Machine-learning estimates, not calculations

Formula	Method	Remark	Work of separation [J/m²]
R-3m Sb(0001) on Pm-3m YAg(111)	estimated r²SCAN+rVV10	-	2.19
P4/mmm NbRu(101) on P212121 Ag2GeO3(001)	estimated r²SCAN+rVV10	this method failed a lab check: work of separation	3.18
rhombohedral Ge4As2Te7(0001)/rhombohedral InSe(0001) interface	estimated r²SCAN+rVV10	-	0.28
cubic ZrRh3(100)/hexagonal BeO(0001)B interface	estimated r²SCAN+rVV10	this method failed a lab check: work of separation	1.51
orthorhombic Ir2Si(010)/tetragonal MnGa(001) interface	estimated r²SCAN+rVV10	-	4.44
trigonal Ag2F(01-11)/orthorhombic FeAl3Si2(001) interface	estimated r²SCAN+rVV10	-	2.48
cubic MgAu(110)/cubic Laves phase PrPt2(110) interface	estimated r²SCAN+rVV10	-	2.46
L12 VIr3(100)/tetragonal Ti5Se4(110) interface	estimated r²SCAN+rVV10	-	2.76
Imma NiFe2O4(100) [spinel (110)] on Fd-3m CoCr2O4(110)	estimated r²SCAN+rVV10	-	3.87
tetragonal Zr5Te4(100)/bcc W(111) interface	estimated r²SCAN+rVV10	-	2.5
I4/mmm NbGa3(101) on P-3m1 SrZn2As2(0001)	estimated r²SCAN+rVV10	this method failed a lab check: work of separation	1.68
R-3m CaCN2(01-12) on Fm-3m SnTe(100)	estimated r²SCAN+rVV10	-	0.37
Mg(0001) on Mo2C(110) (ζ-Fe2N structure)	estimated r²SCAN+rVV10	this method has passed no lab check, and failed one on pairs that react	2.94
orthorhombic SrCaGe(100)/cubic SrS(100) interface	estimated r²SCAN+rVV10	-	0.62
hexagonal BN(0001)/tetragonal BaTe3(100) interface	estimated r²SCAN+rVV10	-	0.2
cubic Ir(111)/tetragonal Bi2O2Se(112) interface	estimated r²SCAN+rVV10	this method failed a lab check: work of separation	1.57
rhombohedral Cs2O(10-14)/cubic CsF(100) interface	estimated r²SCAN+rVV10	-	0.43
orthorhombic FeAl6(001)/β-W(111) interface	estimated r²SCAN+rVV10	-	5.12
cubic LuRh2(111)/CsCl-type LiTl(100) interface	estimated r²SCAN+rVV10	-	2.37
Ti(0001) on MoB2(10−14) (rhombohedral MoB2 structure)	estimated r²SCAN+rVV10	this method has passed no lab check, and failed one on pairs that react	5.36
rhombohedral MoS2(0001)/cubic K2SiF6(111) interface	estimated r²SCAN+rVV10	-	0.24
tetragonal TiAl3(001)/tetragonal BaSrTi2O6(110) [perovskite (100)] interface	estimated r²SCAN+rVV10	this method failed a lab check: work of separation	2.64
hexagonal Zr5Si3(10-10)/C40 NbGe2(10-10) interface	estimated r²SCAN+rVV10	-	3.6
P42/mnm TaO2(110) on P-3m1 Sb2Te(0001)	estimated r²SCAN+rVV10	-	0.64